* In0.625Ga0.375P/InP on GaAs(110): ML-HSE06 + SOC (remark: this method failed a lab check) VBO (In₀.₆₂₅Ga₀.₃₇₅P − InP) -0.2 eV
* rhombohedral MgMnCl₄ (R-3m): ML-r2SCAN+U+rVV10 CBM effective mass 3 mₑ
* tetragonal SrIrIn₅ (P4/mmm): ML-r2SCAN plasma frequency ωp 4.7 eV
* monoclinic Ba₂Cu₂Al₃ (C2/m), (100) facet: ML-r2SCAN surface energy 0.6 J/m²
* monoclinic Y₂ZnF₈ (P2₁/c): ML-r2SCAN and HSE06 low-frequency dielectric constant 8
* Zr (P6/mmm), dilute Sc solute: ML-r2SCAN solution energy relative to the elemental solute 0.0 eV
* orthorhombic Ba₆Sr₂YZn₈ (Imm2): ML-r2SCAN, quasi-harmonic to first order r²SCAN orientation-averaged coefficient of linear thermal expansion at 300 K 20 10⁻⁶/K
* tetragonal Sc₂RuP (P4/mmm): ML-HSE06 predicted band-gap energy 0.0 eV